Machine-learning estimates, not calculations

surrogate r2SCAN+rVV10 run on V(110) (Im-3m) grown on Sc2Te3(001) (Fddd) (remark: this method failed a lab check: work of separation) finished: interfacial work of separation = 1.9 J m⁻²
surrogate r2SCAN+rVV10 run on FeNi3(110) (Pm-3m) grown on HfSi2(021) (Cmcm) finished: interfacial work of separation = 4.33 J m⁻²